Estimates, from a fitted model

For each compound: ML-estimated bulk modulus [gigapascals]; ML-estimated average volume per atom [Å³]; ML-estimated linear expansion coefficient [10⁻⁶ K⁻¹]; ML-estimated formation enthalpy [eV atom⁻¹]
Ta0.97Fe0.03C0.98 (tantalum iron carbide): 345, 10.99, 7.1, -0.71
MnW intermetallic: 243, 13.62, 10, 0.05
Bi0.95In0.05Br3 (bismuth indium bromide): 12.8, 34.3, 28, -0.73
Sc0.4In0.6BO3: 164, 10.24, 6.0, -2.76
Co2Sn3Se3: 90, 20.8, 11, -0.37
Ca2Ge4As6S3O28: 39.7, 14.07, 14, -1.76
MgReMoO6 (magnesium rhenium molybdenum oxide): 139, 11.52, 7.8, -2.09
DyVSe4 (dysprosium vanadium selenide): 51, 24.0, 12, -1.21
Na0.7029Li0.0071MnS2: 41.3, 20.4, 19, -0.99
Cu6PdO8: 135, 10.89, 9, -0.72
Sc0.1Hf0.9Mg intermetallic: 67, 22.4, 12, -0.02
YAl2.97Ga0.03 intermetallic: 76, 19.67, 15, -0.48
AsNO: 39.4, 14.89, 12, -0.47
SbS2 (space group C2/m): 30.5, 23.6, 16, -0.26
Ti0.9Co0.1O2 (titanium cobalt oxide): 201, 10.95, 7.9, -3.11
Fe3C0.2N0.8: 167, 10.40, 10, -0.03